Values estimated by a neural network for possibly hypothetical materials.

Q: What does ML-r2SCAN meta-GGA give for tetragonal AlAg11Li4 (I4/mmm, no. 139)?
A: The mean interband ε2 from 800 to 2500 nm is 31.

Q: What does ML-r2SCAN meta-GGA give for tetragonal AsCu (P4/nmm, no. 129)?
A: The mean interband ε2 from 800 to 2500 nm is 23.

Task: estimate the ML-r2SCAN meta-GGA result for tetragonal AlNi3Sn4Ba2 (P-4m2, no. 115).
Answer: mean interband ε2 from 800 to 2500 nm 26

Q: What does ML-r2SCAN meta-GGA give for orthorhombic AlAu8 (Immm, no. 71)?
A: The mean interband ε2 from 800 to 2500 nm is 28.

Task: estimate the ML-r2SCAN meta-GGA result for ScSrGaAl (P4mm).
Answer: mean interband ε2 from 800 to 2500 nm 21

Q: What does ML-r2SCAN+rVV10 give for tetragonal InAu2AgTe4 (I-42m, no. 121)?
A: The mean interband ε2 from 800 to 2500 nm is 13.

Task: estimate the ML-r2SCAN+rVV10 result for rhombohedral Y8SbSe4O3 (R-3m, no. 166).
Answer: mean interband ε2 from 800 to 2500 nm 21

Task: estimate the ML-r2SCAN meta-GGA result for rhombohedral Mn2Mg3Sc3 (R3m, no. 160).
Answer: mean interband ε2 from 800 to 2500 nm 36

Task: estimate the ML-r2SCAN meta-GGA result for Ca2Au6AlSi (Immm).
Answer: mean interband ε2 from 800 to 2500 nm 42

Task: estimate the ML-r2SCAN meta-GGA result for tetragonal V11Sb5 (I422, no. 97).
Answer: mean interband ε2 from 800 to 2500 nm 43

Task: estimate the ML-r2SCAN meta-GGA result for Ti3BiTe (P21/m).
Answer: mean interband ε2 from 800 to 2500 nm 29

Task: estimate the ML-r2SCAN meta-GGA result for monoclinic Zn8IrNi2 (C2/m, no. 12).
Answer: mean interband ε2 from 800 to 2500 nm 39

Q: What does ML-r2SCAN meta-GGA give for monoclinic Sc6Ge2AsSi3 (C2/m, no. 12)?
A: The mean interband ε2 from 800 to 2500 nm is 22.

Q: What does ML-r2SCAN meta-GGA give for TiRh4Au3 (P4/mmm)?
A: The mean interband ε2 from 800 to 2500 nm is 57.

Q: What does ML-r2SCAN meta-GGA give for trigonal Sn2GaV5 (P-3m1, no. 164)?
A: The mean interband ε2 from 800 to 2500 nm is 28.

Task: estimate the ML-r2SCAN+rVV10 result for orthorhombic La3SiTe2 (Pmn21, no. 31).
Answer: mean interband ε2 from 800 to 2500 nm 7

Task: estimate the ML-r2SCAN meta-GGA result for orthorhombic Ru2BaSi (Pmmn, no. 59).
Answer: mean interband ε2 from 800 to 2500 nm 23

Task: estimate the ML-r2SCAN meta-GGA result for FeCo2RhC (P4/mmm).
Answer: mean interband ε2 from 800 to 2500 nm 37

Task: estimate the ML-r2SCAN+rVV10 result for orthorhombic Rh2Sr3Sb3 (Cmcm, no. 63).
Answer: mean interband ε2 from 800 to 2500 nm 18

Q: What does ML-r2SCAN meta-GGA give for orthorhombic ZrGd3N4 (Cmmm, no. 65)?
A: The mean interband ε2 from 800 to 2500 nm is 2.

Q: What does ML-r2SCAN meta-GGA give for hexagonal CoZnDy (P63/mmc, no. 194)?
A: The mean interband ε2 from 800 to 2500 nm is 43.

Q: What does ML-r2SCAN meta-GGA give for BaMg2Rh (Cmcm)?
A: The mean interband ε2 from 800 to 2500 nm is 29.

Q: What does ML-r2SCAN meta-GGA give for monoclinic Au6MgY2 (C2/m, no. 12)?
A: The mean interband ε2 from 800 to 2500 nm is 35.

Q: What does ML-r2SCAN meta-GGA give for ThSn2 (Cmmm)?
A: The mean interband ε2 from 800 to 2500 nm is 41.